Machine-learning estimates:

interface between Ti₂Cu₃ and InP(110) by ML-r2SCAN with HSE06 band edges (remark: this method failed a lab check) -> n-type Schottky barrier 0.3 eV
amorphous In9Te79Se12 by ML-r2SCAN+rVV10 (remark: a learned potential made the glass) -> ρ 5.7 g/cm^3
V₂NbSe₂S₄ [P3m1] by ML-r2SCAN+rVV10 -> predicted bandgap energy 0.0 eV
yttrium disilicate [P2₁/c], substitutional nitrogen impurity at the oxygen site by ML-hybrid DFT (HSE06) (remark: further charges may be stable) -> (0/-) defect level above the top of the valence band 2.7 eV
LiFeTlF6 [P1] by ML-r2SCAN+U -> CBM effective mass 1.0 m0
ZrTiC2 [Pm], (110) surface by ML-RPBE -> Cl adsorption energy (RPBE) -1.5 eV
Na2Li3Nb5N10 [P3m1], (11-21) surface by ML-DFT (r2SCAN) -> surface energy γ 1.2 J/m²
SnGe₂Si [I4̄2d], neutral silicon vacancy, Si-rich by ML-DFT (r2SCAN) -> energy of formation 2.3 eV